amorphous Ag0.49Ga0.11Sb0.15Te0.25 was studied in ML-r2SCAN with HSE06's shift (remark: a learned potential made the glass; this method failed a lab check), where its estimated Tauc gap equals 0.86 eV.
amorphous Pb0.37Nb0.3Hf0.22Bi0.11O1.725 was studied in ML-r2SCAN with HSE06's shift (remark: a learned potential made the glass; this method failed a lab check), where its estimated Tauc gap equals 3.62 eV.
Within ML-r2SCAN with HSE06's shift, amorphous SiMgOxNy (Si:Mg = 71:29, O:N = 85:15) (remark: a learned potential made the glass; this method failed a lab check) is found to have an estimated Tauc gap of 5.79 eV.
Within ML-r2SCAN with HSE06's shift, amorphous SiAlLaOxNy (Si:Al:La = 82:11:7, O:N = 47:53) (remark: a learned potential made the glass; this method failed a lab check) is found to have an estimated Tauc gap of 4.99 eV.
Within ML-r2SCAN with HSE06's shift, amorphous Ge14Bi6Se73S7 (remark: a learned potential made the glass; this method failed a lab check) is found to have an estimated Tauc gap of 1.62 eV.
Within ML-r2SCAN with HSE06's shift, amorphous B69C16P15 oxide (remark: a learned potential made the glass; this method failed a lab check) is found to have an estimated Tauc gap of 7.02 eV.
amorphous Ge44As24Mg32 was studied in ML-r2SCAN with HSE06's shift (remark: a learned potential made the glass; this method failed a lab check), where its estimated Tauc gap equals 1.16 eV.
Within ML-r2SCAN with HSE06's shift, amorphous Sn67Hf27Zn6 oxide (remark: a learned potential made the glass; this method failed a lab check) is found to have an estimated Tauc gap of 2.97 eV.
Within ML-r2SCAN with HSE06's shift, amorphous As0.08Te0.24S0.68 (remark: a learned potential made the glass; this method failed a lab check) is found to have an estimated Tauc gap of 1.19 eV.
Within ML-r2SCAN with HSE06's shift, amorphous Ge23Sb19Se58 (remark: a learned potential made the glass; this method failed a lab check) is found to have an estimated Tauc gap of 1.29 eV.
amorphous La73Mo27 oxide was studied in ML-r2SCAN with HSE06's shift (remark: a learned potential made the glass; this method failed a lab check), where its estimated Tauc gap equals 4.08 eV.
amorphous Hf0.49Zr0.29Ta0.22O2.11 was studied in ML-r2SCAN with HSE06's shift (remark: a learned potential made the glass; this method failed a lab check), where its estimated Tauc gap equals 4.95 eV.
Within ML-r2SCAN with HSE06's shift, amorphous Ge0.46Se0.28S0.26 (remark: a learned potential made the glass; this method failed a lab check) is found to have an estimated Tauc gap of 1.11 eV.
amorphous Ge0.63Nb0.31Ta0.06O2.185 was studied in ML-r2SCAN with HSE06's shift (remark: a learned potential made the glass; this method failed a lab check), where its estimated Tauc gap equals 4.73 eV.
Within ML-r2SCAN with HSE06's shift, amorphous Hf0.61Al0.39O1.805 (remark: a learned potential made the glass; this method failed a lab check) is found to have an estimated Tauc gap of 5.67 eV.
amorphous Pb0.35As0.24Te0.41 was studied in ML-r2SCAN with HSE06's shift (remark: a learned potential made the glass; this method failed a lab check), where its estimated Tauc gap equals 0.74 eV.
amorphous Si0.39Zn0.37B0.24O1.51 was studied in ML-r2SCAN with HSE06's shift (remark: a learned potential made the glass; this method failed a lab check), where its estimated Tauc gap equals 4.64 eV.
Within ML-r2SCAN with HSE06's shift, amorphous Si0.24Sb0.32Se0.44 (remark: a learned potential made the glass; this method failed a lab check) is found to have an estimated Tauc gap of 1.09 eV.
Within ML-r2SCAN with HSE06's shift, amorphous In0.76Mg0.13Ga0.07W0.04O1.495 (remark: a learned potential made the glass; this method failed a lab check) is found to have an estimated Tauc gap of 2.54 eV.
Within ML-r2SCAN with HSE06's shift, amorphous Sn0.33Sb0.09Te0.58 (remark: a learned potential made the glass; this method failed a lab check) is found to have an estimated Tauc gap of 0.47 eV.
Within ML-r2SCAN with HSE06's shift, amorphous BSiAlOxNy (B:Si:Al = 49:42:9, O:N = 95:5) (remark: a learned potential made the glass; this method failed a lab check) is found to have an estimated Tauc gap of 6.85 eV.
Within ML-r2SCAN with HSE06's shift, amorphous Ti47Al40Na13 oxide (remark: a learned potential made the glass; this method failed a lab check) is found to have an estimated Tauc gap of 4.31 eV.
amorphous Nb57Al24Si19 oxide was studied in ML-r2SCAN with HSE06's shift (remark: a learned potential made the glass; this method failed a lab check), where its estimated Tauc gap equals 4.38 eV.
amorphous In57W24Sb19 oxide was studied in ML-r2SCAN with HSE06's shift (remark: a learned potential made the glass; this method failed a lab check), where its estimated Tauc gap equals 3.48 eV.